A fitted model's guesses (not calculations).

Hf3 O7 in Pnma, no. 62 by ML-r2SCAN, without spin-orbit coupling, over all directions => electron band mass 1.54 m_0
Br6 Fr1 Np1 in R-3m, no. 166 by ML-r2SCAN+rVV10 => electron band mass 4.5 m_0
Nd4Fe2Cu2C4H in P42/mmc, no. 131 by ML-DFT-r2SCAN => bulk modulus K 111 GPa
LiCrO2 in R-3m, Li vacancy by ML-r2SCAN with HSE06 band edges (remark: further charges may be stable) => (0/−1) thermodynamic transition level above the valence band edge 0.91 eV